Surrogate-model predictions

Calculations on the In-Si pair (In<sub>La</sub>–Si<sub>La</sub>) in hexagonal La<sub>2</sub>O<sub>3</sub> (P-3m1, No. 164) with surrogate HSE yield a binding energy E<sub>b</sub> (neutral defects, > 0 is attractive) of 0.25 eV.

Calculations on the Hf-Nb pair (Hf<sub>Ti</sub>–Nb<sub>Sr</sub>) in antiferrodistortive TiSrO<sub>3</sub> with ML-HSE yield a binding energy E<sub>b</sub> (neutral defects, > 0 is attractive) of 0 eV.

Calculations on the Re-Zr pair (Re<sub>Si</sub>–Zr<sub>Si</sub>) in low quartz (SiO<sub>2</sub>) with surrogate HSE yield a binding energy E<sub>b</sub> (Re<sub>Si</sub><sup>3+</sup> + Zr<sub>Si</sub><sup>0</sup> ⇌ (Re<sub>Si</sub>–Zr<sub>Si</sub>)<sup>3+</sup>, > 0 is attractive) of 0.12 eV.

With surrogate HSE, we obtain for the S-Sn pair (S<sub>N</sub>–Sn<sub>Al</sub>) in AlN a binding energy E<sub>b</sub> (S<sub>N</sub><sup>+</sup> + Sn<sub>Al</sub><sup>-</sup> ⇌ (S<sub>N</sub>–Sn<sub>Al</sub>)<sup>0</sup>, > 0 is attractive) of 1.12 eV.

Calculations on the S-Mn pair (S<sub>Si</sub>–Mn<sub>i</sub>) in Si with estimated HSE yield a binding energy E<sub>b</sub> (S<sub>Si</sub><sup>0</sup> + Mn<sub>i</sub><sup>0</sup> ⇌ (S<sub>Si</sub>–Mn<sub>i</sub>)<sup>0</sup>, > 0 is attractive) of 1.5 eV.

With estimated HSE, we obtain for the La-N pair (La<sub>Ga</sub>–N<sub>O</sub>) in ZnGaInO<sub>4</sub> (P2/m, No. 10) (ordered alloy structure) a binding energy E<sub>b</sub> (La<sub>Ga</sub><sup>0</sup> + N<sub>O</sub><sup>2+</sup> ⇌ (La<sub>Ga</sub>–N<sub>O</sub>)<sup>2+</sup>, > 0 is attractive) of 0.56 eV.

With ML-predicted HSE, we obtain for the Be-Lu pair (Be<sub>Ga</sub>–Lu<sub>Ga</sub>) in β-Ga<sub>2</sub>O<sub>3</sub> a binding energy E<sub>b</sub> (neutral defects, > 0 is attractive) of 0.24 eV.

Calculations on the S-N pair (S<sub>O</sub>–N<sub>i</sub>) in bixbyite In<sub>2</sub>O<sub>3</sub> (Ia-3, No. 206) with estimated HSE yield a binding energy E<sub>b</sub> (S<sub>O</sub><sup>2+</sup> + N<sub>i</sub><sup>+</sup> ⇌ (S<sub>O</sub>–N<sub>i</sub>)<sup>3+</sup>, > 0 is attractive) of 0.43 eV.

Calculations on the B-Mg pair (B<sub>C</sub>–Mg<sub>Si</sub>) in 4H-SiC (P6<sub>3</sub>mc, No. 186) with surrogate HSE yield a binding energy E<sub>b</sub> (B<sub>C</sub><sup>0</sup> + Mg<sub>Si</sub><sup>0</sup> ⇌ (B<sub>C</sub>–Mg<sub>Si</sub>)<sup>0</sup>, > 0 is attractive) of 1.4 eV.

With estimated HSE, we obtain for the B–vacancy pair (B<sub>C</sub>–Va<sub>C</sub>) in cubic diamond (C) a binding energy E<sub>b</sub> (neutral defects, > 0 is attractive) of 3.88 eV.

Calculations on the complex formed by a substitutional Sn impurity at the Ga site and the vanadium interstitial in GaN with estimated HSE yield a binding energy E<sub>b</sub> (Fermi level in the middle of the gap, > 0 is attractive) of -0.91 eV.

With ML-estimated HSE, we obtain for the Be-C pair (Be<sub>Si</sub>–C<sub>N</sub>) in β-Si<sub>3</sub>N<sub>4</sub> a binding energy E<sub>b</sub> (Be<sub>Si</sub><sup>2-</sup> + C<sub>N</sub><sup>-</sup> ⇌ (Be<sub>Si</sub>–C<sub>N</sub>)<sup>3-</sup>, > 0 is attractive) of -1.99 eV.

Calculations on Cu on Ge's site next to N on O's site in alpha-quartz GeO2 (P3121) with ML-estimated HSE yield a binding energy E<sub>b</sub> (Cu<sub>Ge</sub><sup>2-</sup> + N<sub>O</sub><sup>-</sup> ⇌ (Cu<sub>Ge</sub>–N<sub>O</sub>)<sup>3-</sup>, > 0 is attractive) of -0.17 eV.

Calculations on the Ag-vacancy pair (Ag<sub>Hf</sub>–Va<sub>Hf</sub>) in ferroelectric orthorhombic HfO<sub>2</sub> with surrogate HSE yield a binding energy E<sub>b</sub> (Ag<sub>Hf</sub><sup>3-</sup> + Va<sub>Hf</sub><sup>2-</sup> ⇌ (Ag<sub>Hf</sub>–Va<sub>Hf</sub>)<sup>5-</sup>, > 0 is attractive) of -0.08 eV.

With surrogate HSE, we obtain for the Cl-N pair (Cl<sub>F</sub>–N<sub>F</sub>) in CaF<sub>2</sub> (Fm-3m, No. 225) a binding energy E<sub>b</sub> (Cl<sub>F</sub><sup>0</sup> + N<sub>F</sub><sup>-</sup> ⇌ (Cl<sub>F</sub>–N<sub>F</sub>)<sup>-</sup>, > 0 is attractive) of 0.46 eV.

Calculations on the Cl-Zr pair (Cl<sub>Te</sub>–Zr<sub>Zn</sub>) in ZnTe with ML-HSE yield a binding energy E<sub>b</sub> (neutral defects, > 0 is attractive) of 0.98 eV.